Surrogate-model predictions

estimated r²SCAN+rVV10 run on Nb(110) bonded to TiSi-terminated Mn5Si3-structured Ti5Si3(10−11) (remark: this method has passed no lab check, and failed one on pairs that react) finished: work of separation = 3.67 J m-2
estimated r²SCAN+rVV10 run on tetragonal MnF2(100) with a fcc Cu(100) overlayer (remark: this method failed a lab check: work of separation) finished: work of separation = 0.6 J m-2
estimated r²SCAN+rVV10 run on cubic MgPd(111) with a cubic Cu3Au(111) overlayer finished: work of separation = 2.68 J m-2
estimated r²SCAN+rVV10 run on orthorhombic LaYO3(100) with a cubic YPt3(100) overlayer (remark: this method failed a lab check: work of separation) finished: work of separation = 1.69 J m-2